CsRbPdF6 [P3m1] by ML-r2SCAN meta-GGA → distance to the next conduction band 0.0 eV
Ba9H14N3O10S3Tb [P-1] by ML-r²SCAN+rVV10 → distance to the next conduction band 0.2 eV